Estimates for ideal, clean interfaces

formula & functional & remark & result \\
\hline
P3̄m1 PtTe₂(0001) on a P3̄m1 Sc₂C(0001) substrate & ML-r²SCAN+rVV10 & - & work of separation (WoS) 2.15 J/m² \\
scheelite-structured PbWO₄(001)–Na(110) interface & ML-r²SCAN+rVV10 & this method failed a lab check: a work of adhesion's change between two substrates & interfacial cleavage energy 0.8 J/m² \\
Pm-3m TmAu(110) on P-62m Pd2Si(10-10) & ML-r²SCAN+rVV10 & - & work of separation (WoS) 3.02 J/m² \\
P6/mmm YCu₅(101̄0) on a R3̄m B₆O(011̄2) substrate & ML-r²SCAN+rVV10 & this method failed a lab check: work of separation & work of separation (WoS) 3.56 J/m² \\
Cmcm NbB(001) on an I4₁/amd WB(001) substrate & ML-r²SCAN+rVV10 & - & work of separation (WoS) 4.4 J/m² \\
Fm3̄m Rh₂P(100) on a P4/n SrBr₂(001) substrate & ML-r²SCAN+rVV10 & this method failed a lab check: work of separation & work of separation (WoS) 0.94 J/m² \\
Pm3̄m LaPb₃(110) on a P6/mmm TaB₂(101̄1) substrate & ML-r²SCAN+rVV10 & - & work of separation (WoS) 1.68 J/m² \\
I4/mmm In(101) on R-3m Ge4As2Te7(0001) & ML-r²SCAN+rVV10 & this method failed a lab check: work of separation & work of separation (WoS) 0.51 J/m² \\
Pnma NiSi(001) on a R3̄m KErS₂(101̄4) substrate & ML-r²SCAN+rVV10 & this method failed a lab check: work of separation & work of separation (WoS) 1 J/m² \\
P4/mmm MnIr(101) on a P6₃/mmc MoTe₂(0001) substrate & ML-r²SCAN+rVV10 & this method failed a lab check: work of separation & work of separation (WoS) 1.19 J/m² \\
P6̄m2 GaSe(0001) on a Pmc2₁ AlInN₂(110) [wurtzite (10-10)] substrate & ML-r²SCAN+rVV10 & - & work of separation (WoS) 0.42 J/m² \\
Fm-3m CdO(100) on R-3m LaCuO2(01-12) & ML-r²SCAN+rVV10 & - & work of separation (WoS) 0.97 J/m² \\
Pm-3n Nb3Pt(100) on R-3m NaHF2(01-12) & ML-r²SCAN+rVV10 & this method failed a lab check: work of separation & work of separation (WoS) 1.03 J/m² \\
Cmc21 BaZnF4(110) on C2/m Ga4GeO8(001) & ML-r²SCAN+rVV10 & - & work of separation (WoS) 0.85 J/m² \\
I4/mcm V₅Si₃(100) on a P2₁3 RuSi(100) substrate & ML-r²SCAN+rVV10 & this method failed a lab check: work of separation & work of separation (WoS) 5.12 J/m² \\
B-type pentoxide-structured Ta₂O₅(100)–Tl(0001) interface & ML-r²SCAN+rVV10 & this method failed a lab check: a work of adhesion's change between two substrates & interfacial cleavage energy 0.51 J/m² \\
Pm-3m HoHg(100) on R-3m PdCoO2(0001) & ML-r²SCAN+rVV10 & - & work of separation (WoS) 5.52 J/m² \\
Fd3̄m YPt₂(110) on a R3̄m Sr₃V₂O₈(011̄2) substrate & ML-r²SCAN+rVV10 & this method failed a lab check: work of separation & work of separation (WoS) 1.46 J/m² \\
Pm3̄m ThRh₃(110) on a Fm3̄m NaCl(100) substrate & ML-r²SCAN+rVV10 & this method failed a lab check: work of separation & work of separation (WoS) 0.82 J/m² \\
I4₁md TaP(101) on a P6̄m2 WC(101̄0) substrate & ML-r²SCAN+rVV10 & - & work of separation (WoS) 3.32 J/m² \\
Cmcm YGe(010) on Fm-3m TiC(100) & ML-r²SCAN+rVV10 & - & work of separation (WoS) 1.92 J/m² \\
Pnma Ca₂Si(100) on a P4̄m2 HgCdTe₂(001) [zincblende (100)] substrate & ML-r²SCAN+rVV10 & - & work of separation (WoS) 1.34 J/m² \\
P6₃/mmc Pt₂B(0001) on a Fm3̄m Rb₂S(111) substrate & ML-r²SCAN+rVV10 & this method failed a lab check: work of separation & work of separation (WoS) 0.49 J/m² \\
Im-3m Ta(111) on P4/mmm K2PdCl4(100) & ML-r²SCAN+rVV10 & this method failed a lab check: work of separation & work of separation (WoS) 1.5 J/m² \\
Fm3̄m ThP(100) on a Pm3̄m CuAu₃(110) substrate & ML-r²SCAN+rVV10 & - & work of separation (WoS) 2.06 J/m² \\
P4₁2₁2 SiO₂(100) on a P3₁21 AlAsO₄(011̄2) substrate & ML-r²SCAN+rVV10 & - & work of separation (WoS) 2.59 J/m² \\
Pnnm CuSe₂(010) on an I4̄2d CuGaS₂(110) substrate & ML-r²SCAN+rVV10 & this method failed a lab check: work of separation & work of separation (WoS) 0.96 J/m² \\
wolframite-structured ZnWO₄(010)–TiN(001) interface & ML-r²SCAN+rVV10 & this method failed a lab check: a work of adhesion's change between two substrates & interfacial cleavage energy 0.93 J/m² \\
I4/mcm W₅Si₃(101) on a Fd3̄m LaRu₂(111) substrate & ML-r²SCAN+rVV10 & - & work of separation (WoS) 3.7 J/m² \\
Cmcm ZrSi₂(010) on a Pbcn Mo₂C(101) substrate & ML-r²SCAN+rVV10 & - & work of separation (WoS) 4.57 J/m² \\
C2/c Pd₅B₂(100) on an Im3̄m Nb(100) substrate & ML-r²SCAN+rVV10 & - & work of separation (WoS) 4.14 J/m² \\
Fm3̄m TiC(100) on a R3̄c TeO₃(123̄2) substrate & ML-r²SCAN+rVV10 & this method failed a lab check: work of separation & work of separation (WoS) 2.66 J/m² \\